Ba5FLa3O9 is associated with an ML-estimated band gap of 4.83 eV.
Caption: Na0.47K0.53AsSe2 unit cell. ML-estimated forbidden gap: 1.9 eV.
Actually the ML-estimated energy gap of Br3Nd3O6W is 2.7 electron volts.
Near room temperature, the ML-estimated energy gap of HfS3Zn is 2.3 electron-volts.
K0.06H1.94O is described by an ML-estimated fundamental band gap of 7.00 eV.
If I recall correctly, Cs2AgBiBr0.5I5.5 has an ML-estimated bandgap of 2.00 electronvolts.
# ML-estimated band gap of BiTe0.85Se0.15I: 0.85 eV
Specification: ML-estimated band gap of Ba3FeS1.6Se2.4Cl, 1.6 eV